Values estimated by a neural network for possibly hypothetical materials (not first-principles results):

monoclinic K₂NaTlBr₄ in #11 by ML-r²SCAN+rVV10 -> elastic shear modulus 7.6 GPa
monoclinic Sr₉HoAl₁₂Re₂ in #13 by ML-r²SCAN -> elastic shear modulus 27.9 GPa